Values estimated by a neural network for possibly hypothetical materials (not calculations)

crystal; space group; method; remark; result
Sc2Ru5AuB2; P4/mbm; ML-DFT (r2SCAN); -; predicted band gap 0.00 eV
Au₅Fe₄In₂NbBa₂; P-3, #147; ML-DFT (r2SCAN); -; plasma frequency 2.51 eV
bilayer PdS2; -; ML-r2SCAN+rVV10; this method failed a lab check; work of separation 0.400 J/m²
PbClF (lead chlorofluoride); P4/nmm, #129; ML-r2SCAN+rVV10; -; mean electron effective mass 0.48 m_e
NiSi(111)–Cu(001) interface; -; ML-r2SCAN+rVV10; this method failed a lab check; work of separation 3.15 J/m²
amorphous ZrO₂ with a crystalline HfSc overlayer, with 7 O/nm² at the interface; -; ML-DFT (r2SCAN); "a learned potential made the glass; this method failed a lab check"; effective work function 3.44 eV
La₀.₅Y₀.₅LuO₃/Ba₀.₅Pb₀.₅ZrO₃ heterostructure, (001) orientation, at the in-plane lattice constant of Ba₀.₅Pb₀.₅ZrO₃; -; an ML model of a dielectric-dependent hybrid+SOC; this method failed a lab check; hole barrier from the first layer into the second -0.02 eV
Zr-Ti-Ta-Si metallic glass (18 at.% Ti, 17 at.% Ta and 6 at.% Si, balance Zr); -; ML-DFT (r2SCAN); a learned potential made the glass; density 7.58 g/cm³
Pd6SnS2; I4mm; ML-DFT (r2SCAN); -; formation energy -0.38 eV/atom
Pb₅Sn₃Hf₂O₁₀F₂₀; Cm, #8; ML-DFT (r2SCAN); -; mean electron effective mass 0.56 m_e
GaZn₄; R-3m, #166; ML-DFT (r2SCAN); -; plasma frequency 9.88 eV
amorphous tantalum tungsten phosphorus oxide (W/(Ta+W+P) = 0.19, P/(Ta+W+P) = 0.06); -; ML-r2SCAN+rVV10; a learned potential made the glass; formation energy -2.82 eV/atom